Output of a DFT surrogate for possibly hypothetical materials (not first-principles results)

orthorhombic LuSbO₃ (#25)
functional: ML-hybrid DFT (HSE06)
ε_s: 12

monoclinic ZrCuAgSe₃ (#11)
functional: ML-r2SCAN+rVV10
ε_s: 23

monoclinic AlYSe₃ (#8), Br replacing Y
functional: ML-r2SCAN+rVV10 with HSE06 band edges
remark: further charges may be stable
(+1/0) thermodynamic transition level above the valence band edge: 0.5 eV

Y2Al (P63/mmc)
functional: ML-DFT (r2SCAN)
rigidity modulus: 34 GPa

hexagonal BeCa₂SiF₂ (#194)
functional: ML-hybrid DFT (HSE06)
estimated bandgap energy: 1.0 eV

solid solution of sodium in rhodium at a temperature of 900 K
functional: ML-DFT (r2SCAN)
Gibbs free energy of grain boundary segregation: -0.7 eV

P6̄m2 WN(0001) covered by I4̄ ZnGa₂Te₄(100)
functional: ML-r2SCAN+rVV10
remark: this method failed a lab check
work of separation W_sep: 2.3 J m⁻²

triclinic Sr₁₇H₁₂ClNO (#2)
functional: ML-r2SCAN+rVV10
estimated bandgap energy: 0.0 eV

CuPd(110) coating on PbF₂(110)
functional: ML-r2SCAN+rVV10 with HSE06 band edges
Schottky barrier height for electrons: 2.7 eV

hexagonal AlTi₄GeC₂ (#187)
functional: ML-DFT (r2SCAN)
enthalpy of formation: -0.8 eV atom⁻¹

tetragonal InCo₂Sc₅ (#140)
functional: ML-DFT (r2SCAN)
estimated bandgap energy: 0.0 eV

Os(0001) on Sr-ended SrZrO3(010) (orthorhombic perovskite structure)
functional: ML-r2SCAN+rVV10 with HSE06 band edges
Schottky barrier height for electrons: 2.1 eV